# Predictions of a model fitted to DFT

Calculations on an amorphous Zr₀.₇Y₀.₃O₁.₈₅/GaN stack with ML-r2SCAN with hybrid band edges (remark: a learned potential made the glass; this method failed a lab check) yield a ΔE_c (insulator relative to the semiconductor) of 1.40 eV.